Neural-network predictions for possibly hypothetical materials (not calculations):

With ML-r²SCAN, we obtain for the (001) surface of HfSn6Ag in P4/mmm an OH adsorption energy (r2SCAN) of -0.1 eV.